Surrogate-model predictions for real and hypothetical materials (not simulated directly)

When Er on BAs(001) is calculated with ML-DFT-r2SCAN, the interface energy is -1.8 J/m².

When Lu on Si(110), with segregated Pt is calculated with ML-DFT-r2SCAN, the interface energy is -2.1 J/m².